Approximate values from a learned model for materials that may not exist

crystal	symmetry	case	functional	result
tetragonal Ru₄RhSr₁₀O₂₀	I4/m, #87	(112) slab	ML-r²SCAN	Ead of F using r²SCAN -1.4 eV
tetragonal B₂TeS₄	I4/m, #87	(101) slab, from the bulk band edges	ML-HSE06	ionization energy 6.0 eV